A machine-learned model estimated all of the following values to approximate the stated functional; they are not calculations or measurements. Some random noise has been added.

Note that the ML-hybrid DFT (HSE06) binding energy (positive if they attract) (between neutral defects) for a zirconium–silver defect pair (Zr(i)–Ag(Ge)) in Ge (germanium) is 1.9 eV.
System: O on Si's site next to interstitial N in zinc-blende SiGe (F-43m, an ordered alloy); functional: ML-hybrid DFT (HSE06); binding energy E_b for neutral defects (positive = bound): about 1.54 eV.
ML-hybrid DFT (HSE06) pairing energy (positive = bound) for neutral defects for Ti at a substitutional site next to N at a substitutional site in Si: 2.28 eV.
We consider an Au interstitial defect complexed with a Nb interstitial defect in α-Ge, for which the ML-hybrid DFT (HSE06) binding energy (positive if they attract) (between neutral defects) is 1.3 eV.
The ML-hybrid DFT (HSE06) prediction for the interstitial binding energy (relative to the existing neutral cluster and a distant neutral interstitial, positive if bound) of an interstitial S atom trapped by a dopant-vacancy complex of composition Sn3V in diamond-cubic Ge (Fd-3m) is 2.45 eV.
Method: ML-hybrid DFT (HSE06); property: capture energy (drop in energy on adding one neutral interstitial to the neutral cluster); structure: a single Zn interstitial added to a vacancy whose nearest neighbours include one In in diamond-cubic Ge (Fd-3m); value: about 3.5 eV.
If ML-hybrid DFT (HSE06) is used for the (Hf_Si + S_Ge) complex in zinc-blende SiGe (F-43m, #216, ordered alloy phase), the resulting association energy for neutral pair from neutral constituents (> 0 is attractive) is 1.6 eV.
